These calculated values have been blurred a little, so none is exact

Formula & Space group & System & Theory & Remark & Result \\
\hline
α-Al2O3 & - & complex of substitutional germanium on the aluminum sublattice and silicon replacing an aluminum atom & approximate HSE06 & - & transition level above valence band (+2/0) 4.96 eV \\
monoclinic ZrO2 & P21/c & substitutional Al on the Zr site directly beside Si occupying one Zr site & approximate HSE06 & the host may rearrange around Al_Zr–Si_Zr(+1) & +1/0 transition level relative to the CBM (downward) 5.03 eV \\
monoclinic HfO2 & P21/c & Sn substituting for Hf adjacent to an empty Hf lattice site & approximate HSE06 & some electrons of Sn_Hf–v_Hf(-6) may be the host's own; Sn_Hf–v_Hf(-6) may not be converged; Sn_Hf–v_Hf can rearrange into a lower defect; the host may rearrange around Sn_Hf–v_Hf(-6); v_Hf(-4) may not be converged & binding energy associated with Sn_Hf(-2) + v_Hf(-4) → Sn_Hf–v_Hf(-6) -1.15 eV \\
alpha-quartz SiO2 & - & Ge on Si's site next to interstitial O & approximate HSE06 & - & transition level above valence band (0/-1) 3.68 eV \\